Machine-learning estimates, not calculations

ML-estimated r2SCAN+rVV10 run on NiCl2 (0001) (R-3m) on top of Sr2NBr (0001) (R-3m) finished: work of separation = 0.18 J/m²
ML-estimated r2SCAN+rVV10 run on I4/mcm Mo2B(001) on Pm-3m NbIr3(100) finished: work of separation = 6.58 J/m²
ML-estimated r2SCAN+rVV10 run on Au(111) on NiSi(210) (MnP structure) (remark: this method has passed no lab check, and failed one on pairs that react) finished: work of separation = 2.55 J/m²
ML-estimated r2SCAN+rVV10 run on YSe (100) (Fm-3m) on top of K2UO4 (001) (I4/mmm) (remark: this method failed a lab check: work of separation) finished: work of separation = 0.24 J/m²
ML-estimated r2SCAN+rVV10 run on Pd5B2 (100) (C2/c) on top of Si2N2O (110) (Cmc2_1) (remark: this method failed a lab check: work of separation) finished: work of separation = 2.5 J/m²
ML-estimated r2SCAN+rVV10 run on Cu2SnS3 (010) (Cc) on top of Zn2V2O7 (021) (C2/m) finished: work of separation = 0.88 J/m²
ML-estimated r2SCAN+rVV10 run on P-3m1 Sb2Te(0001) on Pm-3m TiTc(110) finished: work of separation = 2.38 J/m²
ML-estimated r2SCAN+rVV10 run on MnGa (001) (P4/mmm) on top of Hf3Si2 (111) (P4/mbm) finished: work of separation = 3.46 J/m²
ML-estimated r2SCAN+rVV10 run on Fm-3m Rb2O(110) on P212121 BeO2H2(001) finished: work of separation = 1.33 J/m²
ML-estimated r2SCAN+rVV10 run on P4132 Nb3Al2C(100) on Pm-3n Mo3Si(100) finished: work of separation = 4.83 J/m²
ML-estimated r2SCAN+rVV10 run on Ce (111)–MoN-terminated δ-MoN-structured MoN (11−20) interface (remark: this method has passed no lab check, and failed one on pairs that react) finished: work of separation = 3.52 J/m²
ML-estimated r2SCAN+rVV10 run on BaAg5 (10-10) (P6/mmm) on top of Cu2CdSiTe4 (110) (I-42m) (remark: this method failed a lab check: work of separation) finished: work of separation = 1.19 J/m²